ML-r²SCAN+rVV10 gives C16H12CoO6 [P21/c] an E_coh of 5.35 eV per atom.

ML-r²SCAN gives orthorhombic Zr6MgFe5 [Immm] a reflectance at 550 nm of 51.4 %.